Estimates for ideal, clean interfaces

When Ni3Se2 (01-12) (R32) on a MnPd (001) (P4/mmm) substrate is calculated with ML-predicted r²SCAN+rVV10, the work of separation is 2.72 J m-2.
When In (101) (I4/mmm) on a CrSb (0001) (P6_3/mmc) substrate is calculated with ML-predicted r²SCAN+rVV10, the work of separation is 1.24 J m-2.
We ran ML-predicted r²SCAN+rVV10 on Ag2GeS3 (100) (Cmc2_1) on a ScAlCO (01-12) (R-3m) substrate and found that its work of separation is 0.8 J m-2.
When P-6m2 MoP(0001) on P6/mmm YSi2(10-10) is calculated with ML-predicted r²SCAN+rVV10, the work of separation is 4.46 J m-2.
We ran ML-predicted r²SCAN+rVV10 on MoB2 (01-12) (R-3m) on a VB2 (10-12) (P6/mmm) substrate and found that its work of separation is 3.74 J m-2.
We ran ML-predicted r²SCAN+rVV10 on Mo (110) (Im-3m) on a PtF4 (110) (Fdd2) substrate (remark: this method failed a lab check: work of separation) and found that its work of separation is 4.28 J m-2.
We ran ML-predicted r²SCAN+rVV10 on ScPt3 (100) (Pm-3m) on a LaRu2 (111) (Fd-3m) substrate and found that its work of separation is 3.45 J m-2.
When P63/mmc Ti2AlN(0001) on R-3 ZnTiO3(0001) is calculated with ML-predicted r²SCAN+rVV10 (remark: this method failed a lab check: work of separation), the work of separation is 3 J m-2.
We ran ML-predicted r²SCAN+rVV10 on I4/m CsAgO(110) on P63mc GaN(11-20) and found that its work of separation is 0.55 J m-2.
When GdAlO3 (100) (Pnma) on a GaSb (110) (F-43m) substrate is calculated with ML-predicted r²SCAN+rVV10, the work of separation is 0.51 J m-2.
We ran ML-predicted r²SCAN+rVV10 on Al (111) (Fm-3m) on an AuZn (111) (Pm-3m) substrate and found that its work of separation is 2.24 J m-2.
We ran ML-predicted r²SCAN+rVV10 on Ru2B3 (10-12) (P6_3/mmc) on a KH (100) (Fm-3m) substrate (remark: this method failed a lab check: work of separation) and found that its work of separation is 1.25 J m-2.
When Tm (0001) (P6_3/mmc) on a NaCl (100) (Fm-3m) substrate is calculated with ML-predicted r²SCAN+rVV10 (remark: this method failed a lab check: work of separation), the work of separation is 0.5 J m-2.
When YPt3 (111) (Pm-3m) on a KI (100) (Fm-3m) substrate is calculated with ML-predicted r²SCAN+rVV10 (remark: this method failed a lab check: work of separation), the work of separation is 0.71 J m-2.
When BaMoO3 (111) (Pm-3m) on an Au (100) (Fm-3m) substrate is calculated with ML-predicted r²SCAN+rVV10, the work of separation is 2.75 J m-2.
We ran ML-predicted r²SCAN+rVV10 on WSi2 (001) (I4/mmm) on a PbTe (100) (Fm-3m) substrate (remark: this method failed a lab check: work of separation) and found that its work of separation is 1.24 J m-2.
When HfGe2 (010) (Cmcm) on a La2GeI2 (0001) (R-3m) substrate is calculated with ML-predicted r²SCAN+rVV10 (remark: this method failed a lab check: work of separation), the work of separation is 0.57 J m-2.
We ran ML-predicted r²SCAN+rVV10 on Fm-3m Na2O(111) on Pnma Ca3AsN(110) and found that its work of separation is 0.83 J m-2.
We ran ML-predicted r²SCAN+rVV10 on Ba3SnO (110) (Pm-3m) on a Sr3V2O8 (01-12) (R-3m) substrate (remark: this method failed a lab check: work of separation) and found that its work of separation is 1.22 J m-2.
We ran ML-predicted r²SCAN+rVV10 on CsF (110) (Fm-3m) on an AlWO4 (20-1) (C2/m) substrate and found that its work of separation is 0.42 J m-2.
When TiN(001) on WO2(100) (tugarinovite structure) is calculated with ML-predicted r²SCAN+rVV10 (remark: this method has passed no lab check, and failed one on pairs that react), the work of separation is 1.73 J m-2.
When P63/mmc MoTe2(0001) on P21/c SrBiO3(011) is calculated with ML-predicted r²SCAN+rVV10, the work of separation is 0.28 J m-2.
When Tm (10-10) (P6_3/mmc) on a HfRu (110) (Pm-3m) substrate is calculated with ML-predicted r²SCAN+rVV10, the work of separation is 3.28 J m-2.
When Hf3Te2 (001) (I4/mmm) on a CaGeN2 (100) (I-42d) substrate is calculated with ML-predicted r²SCAN+rVV10 (remark: this method failed a lab check: work of separation), the work of separation is 0.52 J m-2.
When Ni (110) (Fm-3m) on a ThSe2 (101) (Pnma) substrate is calculated with ML-predicted r²SCAN+rVV10 (remark: this method failed a lab check: work of separation), the work of separation is 2.31 J m-2.
We ran ML-predicted r²SCAN+rVV10 on Na3P (0001) (P6_3/mmc) on a MgI2 (0001) (P-3m1) substrate and found that its work of separation is 0.19 J m-2.
When Ti2GaN (0001) (P6_3/mmc) on a SrCO3 (101) (Pnma) substrate is calculated with ML-predicted r²SCAN+rVV10 (remark: this method failed a lab check: work of separation), the work of separation is 1.17 J m-2.
When Pm-3m YbPd(110) on Immm Rb2PtS2(001) is calculated with ML-predicted r²SCAN+rVV10 (remark: this method failed a lab check: work of separation), the work of separation is 0.86 J m-2.
When LaRu2 (111) (Fd-3m) on a ThNi2 (10-10) (P6/mmm) substrate is calculated with ML-predicted r²SCAN+rVV10, the work of separation is 3.58 J m-2.
We ran ML-predicted r²SCAN+rVV10 on WN (10-10) (P-6m2) on a PdP2O6 (010) (Pmna) substrate (remark: this method failed a lab check: work of separation) and found that its work of separation is 0.95 J m-2.
We ran ML-predicted r²SCAN+rVV10 on CaZnF4 (001) (I4_1/a) on a GeSe (001) (Pnma) substrate and found that its work of separation is 0.27 J m-2.
When RuSb2 (110) (Pnnm) on a WSe2 (0001) (P6_3/mmc) substrate is calculated with ML-predicted r²SCAN+rVV10, the work of separation is 0.33 J m-2.